Formula	Symmetry	Theory	Elastic constant C<sub>33</sub> [GPa]
Sr<sub>2</sub>Co<sub>2</sub>Sn<sub>2</sub>N	No. 12	ML-DFT-r2SCAN	83
HoCoC	No. 131	ML-DFT-r2SCAN	229